Estimated by a model fitted to DFT

Task: estimate the ML-estimated HSE06 result for the interstitial Ag atom carrying total charge +2 in Si2N2O (Cmc21) (orthorhombic).
Answer: hopping barrier for long-range diffusion 0.7 eV

Q: What does estimated r2SCAN give for Bi_int(-1) in hafnon, HfSiO4?
A: The migration barrier is 0.56 eV.